Surrogate-model predictions

Task: estimate the ML-estimated r2SCAN+rVV10 result for LaRh2(111) (Fd-3m)/SiO2(01-11) (P3_221) (remark: this method failed a lab check: work of separation).
Answer: work of separation 2.24 J/m²

Q: What does ML-estimated r2SCAN+rVV10 give for Fm-3m NiO(100) on P63/mmc InSe(0001)?
A: The work of separation is 0.55 J/m².

Task: estimate the ML-estimated r2SCAN+rVV10 result for P42/mnm MoO2(101) on P6/mmm LaCu2(10-10).
Answer: work of separation 3.01 J/m²

Task: estimate the ML-estimated r2SCAN+rVV10 result for Pnma TiB(210) on P63/mmc Zr2N2S(0001) (remark: this method failed a lab check: work of separation).
Answer: work of separation 2.95 J/m²

Task: estimate the ML-estimated r2SCAN+rVV10 result for P-3m1 AgScSe2(10-12) on R-3m SmSI(0001).
Answer: work of separation 0.28 J/m²

Task: estimate the ML-estimated r2SCAN+rVV10 result for ZrSi(001) (Cmcm)/K3P(0001) (P6_3/mmc) (remark: this method failed a lab check: work of separation).
Answer: work of separation 0.69 J/m²

Q: What does ML-estimated r2SCAN+rVV10 give for TaN(10-10) (P-62m)/ZnO(11-20) (P6_3mc) (remark: this method failed a lab check: work of separation)?
A: The work of separation is 2.63 J/m².

Q: What does ML-estimated r2SCAN+rVV10 give for Ni(100) (Fm-3m)/SrNbO3(010) (Pnma)?
A: The work of separation is 2.8 J/m².

Task: estimate the ML-estimated r2SCAN+rVV10 result for NbIr3(110) (Pm-3m)/CaTiO3(010) (Pnma) (remark: this method failed a lab check: work of separation).
Answer: work of separation 2.25 J/m²

Q: What does ML-estimated r2SCAN+rVV10 give for Pt(110) (Fm-3m)/La2O2S(01-11) (P-3m1) (remark: this method failed a lab check: work of separation)?
A: The work of separation is 1.87 J/m².

Task: estimate the ML-estimated r2SCAN+rVV10 result for Pnma Pt2Ge3(001) on R3c Ag3AsS3(11-20) (remark: this method failed a lab check: work of separation).
Answer: work of separation 1.16 J/m²

Q: What does ML-estimated r2SCAN+rVV10 give for P63/mmc NbSe2(0001) on R3m ZrCl2(0001) (remark: this method failed a lab check: work of separation)?
A: The work of separation is 0.37 J/m².